Machine-learning estimates, not calculations

Formula  Method  Remark  Work of separation [J/m²]
Fe(110) [Im-3m] grown on NiSb$_{2}$(110) [Pnnm]  surrogate r2SCAN+rVV10  -  3.25
Pa(110) [I4/mmm] grown on ZrSe$_{2}$(0001) [P-3m1]  surrogate r2SCAN+rVV10  this method failed a lab check: work of separation  1.93
V$_{3}$S(110) [I-42m] grown on Li(111) [Im-3m]  surrogate r2SCAN+rVV10  -  1.7
HfSiO$_{4}$(110) [I4$_{1}$/amd] grown on CaTe(100) [Fm-3m]  surrogate r2SCAN+rVV10  -  0.5
PdCoO$_{2}$(0001) [R-3m] grown on Ti$_{3}$AlC$_{2}$(0001) [P6$_{3}$/mmc]  surrogate r2SCAN+rVV10  -  7.03
GdAlO$_{3}$(001) [Pnma] grown on ScTaO$_{4}$(110) [P2/c]  surrogate r2SCAN+rVV10  -  2.41
LaRh$_{2}$(111) [Fd-3m] grown on YMg(111) [Pm-3m]  surrogate r2SCAN+rVV10  -  3.33
P-3m1 SnS2(0001) on C2/c BeP2(11-1)  surrogate r2SCAN+rVV10  -  0.27
Pnma MoGe2(101) on P63/mmc AuSn(10-11)  surrogate r2SCAN+rVV10  -  1.89
P63/mmc Ti3Al(10-10) on P42/mnm V8N(100)  surrogate r2SCAN+rVV10  -  4.76
Na(100) [Im-3m] grown on Bi$_{2}$TeO$_{5}$(100) [Aem2]  surrogate r2SCAN+rVV10  this method failed a lab check: work of separation  0.66
YRh$_{2}$(110) [Fd-3m] grown on InSe(0001) [P-6m2]  surrogate r2SCAN+rVV10  this method failed a lab check: work of separation  1.52